This document contains no calculations or measurements, only machine-learned estimates of what each named method would give. Some random noise has been added.

Checked the estimated hybrid DFT (HSE06) binding energy (positive if they attract) (between neutral defects) for a complex of Ti incorporated on the Zr sublattice and Te incorporated on the O sublattice in monoclinic zirconium(IV) oxide and got 1.6 eV.
For the E_bind (energy cost of separating the pair) for neutral defects of N on S's site next to P on S's site in 2H-WS2 (P63/mmc), estimated hybrid DFT (HSE06) yields 0.9 eV.
At the estimated hybrid DFT (HSE06) level, the complex binding energy for neutral pair from neutral constituents (isolated defects minus complex) for the bismuth–tungsten complex (Bi_O–W_i) in Si2N2O (Cmc21) is 3.7 eV.
For a pair made of a vanadium interstitial and a Ta interstitial in bromellite (beryllia), the estimated hybrid DFT (HSE06) complex binding energy (energy cost of separating the pair) for neutral defects is 0.6 eV.
Result for the W_i–W_Sr complex in tetragonal TiSrO3 (I4/mcm), estimated hybrid DFT (HSE06) level, binding energy (positive if they attract) (between neutral defects): 4.15 eV.
What does estimated hybrid DFT (HSE06) give for the binding energy (positive if they attract) (between neutral defects) of the (Sn$_{\mathrm{Ti}}$ + Nb$_{\mathrm{i}}$) complex in tetragonal strontium titanate (#140)? 0.4 eV.
Evaluating the binding energy for neutral pair from neutral constituents (energy cost of separating the pair) for Cr on Mo's site next to interstitial Ni in 2H-MoS2 (P63/mmc) with estimated hybrid DFT (HSE06) gives 1.1 eV.
Our estimated hybrid DFT (HSE06) estimate of the binding energy E$_{b}$ for neutral defects (positive = bound) for a vacancy–Ta defect pair ($\mathrm{v_{Ga}}$–$\mathrm{Ta_{In}}$) in ZnGaInO$_{4}$ (P2/m, no. 10, ordered alloy) is 4.08 eV.
We report the estimated hybrid DFT (HSE06) pairing energy (neutral pair from neutral constituents, positive if bound) for Al on Si's site next to interstitial W in Si2N2O (Cmc21) as 5.22 eV.
We consider the Ga_N–Pd_Si pair in sinoite (disilicon dinitride oxide), for which the estimated hybrid DFT (HSE06) binding energy (positive if they attract) (between neutral defects) is about 6.9 eV.
With exchange and correlation described by estimated hybrid DFT (HSE06), the binding energy (positive if they attract) (between neutral defects) for a defect pair of Sc in an interstitial position and Nb in an interstitial position in sinoite (disilicon dinitride oxide) is about 0.76 eV.
With the estimated hybrid DFT (HSE06) functional, the binding energy Eb (neutral pair from neutral constituents, energy cost of separating the pair) for O-site C neighboring O-site N in ZnO (zinc(II) oxide) works out to 0.1 eV.
Estimated hybrid DFT (HSE06) binding energy (positive if they attract) (between neutral defects) for Pd in an interstitial position next to a substitutional W impurity at the Sc site in cubic O$_{3}$Sc$_{2}$: about 1.0 eV.
For F on C's site next to interstitial Li in 4H-SiC (P63mc), the pair binding energy for neutral defects (energy released on pairing) at the estimated hybrid DFT (HSE06) level of theory is about 1.20 eV.
In the case of N on O's site next to Na on Sc's site in cubic Sc2O3 (Ia-3), the E_b for neutral pair from neutral constituents (isolated defects minus complex) from estimated hybrid DFT (HSE06) is 0.6 eV.
